A fitted model's guesses for possibly hypothetical materials (not simulated directly):

According to ML-r2SCAN+rVV10, amorphous Si91Zr9 oxynitride with 47% N (remark: a learned potential made the glass) has a Young's modulus of 151 GPa.
At the ML-r2SCAN+rVV10 level, a-C:H (15 at.% H, density 1.867 g/cm³) (remark: a learned potential made the glass) shows a Young's modulus of 170 GPa.
At the ML-r2SCAN+rVV10 level, a-Nb₂₁.₇Ti₈O₇₀.₃ (remark: a learned potential made the glass) shows a Young's modulus of 78 GPa.
According to ML-r2SCAN+rVV10, a-Hf₁₉.₈Ga₁₆.₂O₆₄ (remark: a learned potential made the glass) has a Young's modulus of 132 GPa.
According to ML-r2SCAN+rVV10, a-Si₁₄.₅Hf₁₂.₆La₁₁.₁O₄₃.₂N₁₈.₅ (remark: a learned potential made the glass) has a Young's modulus of 108 GPa.
At the ML-r2SCAN+rVV10 level, amorphous Sb84Al16 oxide (remark: a learned potential made the glass) shows a Young's modulus of 85 GPa.
At the ML-r2SCAN+rVV10 level, a-B₀.₂₇₈N₀.₇₂₂:H (21 at.% H, density 3.210 g/cm³) (remark: a learned potential made the glass) shows a Young's modulus of 585 GPa.
According to ML-r2SCAN meta-GGA, zirconium-aluminum-boron-phosphorus metallic glass (58 at.% Zr, 17 at.% Al, 13 at.% B and 12 at.% P) (remark: a learned potential made the glass; the modulus is about 15% above a fully relaxed glass's) has a Young's modulus of 119 GPa.
According to ML-r2SCAN+rVV10, amorphous Ge38Sb20S42 (remark: a learned potential made the glass) has a Young's modulus of 33.8 GPa.
At the ML-r2SCAN+rVV10 level, amorphous Y0.4Ti0.32Sc0.28O0.66N0.66 (remark: a learned potential made the glass) shows a Young's modulus of 129 GPa.
At the ML-r2SCAN+rVV10 level, a-Si₁₈.₄Sr₁₄.₅Lu₆.₃O₆₀.₈ (remark: a learned potential made the glass) shows a Young's modulus of 69 GPa.
According to ML-r2SCAN+rVV10, amorphous titanium-fluorine (72 at.% Ti and 28 at.% F, density 1.971 g/cm³) (remark: a learned potential made the glass) has a Young's modulus of 100 GPa.
According to ML-r2SCAN+rVV10, a-Nb₁₉.₇Al₁₀.₂Ti₁.₉O₆₈.₃ (remark: a learned potential made the glass) has a Young's modulus of 86 GPa.
At the ML-r2SCAN+rVV10 level, amorphous Ge49Se34Te17 (remark: a learned potential made the glass) shows a Young's modulus of 29.0 GPa.
At the ML-r2SCAN+rVV10 level, amorphous gallium-indium-selenium (34 at.% Ga, 21 at.% In and 45 at.% Se) (remark: a learned potential made the glass) shows a Young's modulus of 44.6 GPa.
According to ML-r2SCAN+rVV10, a-Sn₁₅.₂Zn₁₅.₂Al₉.₆O₆₀ (remark: a learned potential made the glass) has a Young's modulus of 123 GPa.